Source of all values: a machine-learned model estimating the named method's output, not calculations or measurements. Some random noise has been added.

In estimated r²SCAN, the relaxed work of adhesion associated with Sn(100) bonded to delafossite-structured PdCoO₂(011̄2) with 1 ML of Si in between (remark: not checked against measurements) is 0.78 J/m2.
What does estimated r²SCAN give for the relaxed film-substrate work of separation of the interface between Rh(111) and CuAl2-structured Ni₂B(101) containing N at 9.4 atoms per nm² (remark: not checked against measurements)? about 2.5 J/m2.
Result for Ti-terminated 211 MAX-structured Ti₂AlC(0001) covered first with Mn at a coverage of 0.56 ML and then with Zn(0001) (remark: not checked against measurements), estimated r²SCAN level, work of separation (relaxed separated slabs minus the joined interface, per unit area, with the impurity on its preferred side): 3.6 J/m2.
For the W(110)/TaN-terminated ε-Fe2N-structured Ta₂N(101̄1) interface with 0.55 ML of C (remark: this method has passed no lab check, and failed one on pairs that react), the work of separation (relaxed separated slabs minus the joined interface, per unit area, with the impurity on its preferred side) expected from estimated r2SCAN+rVV10 is 3.69 J/m2.
If you need the relaxed separation work for the Ce(111)/TiSi₂(111) (C54 type) stack with B at an areal density of 11.9 nm^-2 between the layers (remark: not checked against measurements), estimated r²SCAN gives about 2.6 J/m2.
The estimated r²SCAN number for the work of adhesion (energy per area to part the interface into relaxed surfaces, leaving the impurity where the energy is lower) of the Pt(001)/lithium niobate-structured LiNbO₃(112̄0) junction incorporating O at an areal density of 9.8 nm^-2 (remark: not checked against measurements) is 0.7 J/m2.
Checked the estimated r²SCAN separation energy per unit area (after relaxation, impurity kept on the side that minimizes the energy) for the Cu(001)/N-terminated TaN(0001) (tungsten carbide type) interface after the addition of 4.8e14 atoms/cm² of F (remark: not checked against measurements) and got about 1.1 J/m2.
What does estimated r2SCAN+rVV10 give for the work of separation (relaxed separated slabs minus the joined interface, per unit area, with the impurity on its preferred side) of the CuZn(110)/rhombohedral MoB2-structured MoB₂(011̄2) junction incorporating S at 11.1 atoms per nm² (remark: this method has passed no lab check, and failed one on pairs that react)? about 1.5 J/m2.
Density functional theory with estimated r²SCAN puts the film-substrate work of separation (including relaxation, with the impurity remaining on the surface where it is more stable) for Pt(001)/wolframite-structured InTaO₄(010) with B at 7.0 atoms per nm² between film and substrate (remark: not checked against measurements) at 1.37 J/m2.
Result for the Mg(0001)-on-rock salt-structured MgO(001) interface carrying H at an areal density of 3.1 nm^-2 (remark: this method failed a lab check: a work of adhesion's change between two substrates), estimated r2SCAN+rVV10 level, relaxed interfacial work of separation: 0.38 J/m2.
Within estimated r2SCAN+rVV10, the relaxed adhesion energy (work per area to split the interface, minimized over which surface keeps the impurity) for the Cr(110)/TaN(101̄0) (tungsten carbide type) boundary decorated with Cl at a dose of 1.1e15 cm^-2 (remark: this method has passed no lab check, and failed one on pairs that react) comes to 0.28 J/m2.
The estimated r²SCAN functional places the work of separation after relaxation for a layer of Ni(001) on a substrate of Ga₂O₃(010) (β-gallia type) with 6.5 C atoms per square nanometre sandwiched between them (remark: not checked against measurements) at 1.33 J/m2.
What does estimated r²SCAN give for the work of separation after relaxation of the Rh(111)/TiO₂(101) (rutile type) stack with 5.0e14 atoms/cm² of N between the layers (remark: not checked against measurements)? about 0.68 J/m2.
In estimated r2SCAN+rVV10, the interfacial work of separation associated with the Sr(111)/Al-terminated 211 MAX-structured V₂AlC(0001) boundary decorated with 1.3e15 atoms/cm² of Cr (remark: this method has passed no lab check, and failed one on pairs that react) is about 2.1 J/m2.
Turning to a film of Pt(111) on Al₂O₃(0001) (corundum type) with an amount of B equivalent to 1/3 ML at the interface (remark: not checked against measurements), the estimated r²SCAN relaxed separation work amounts to 2.3 J/m2.
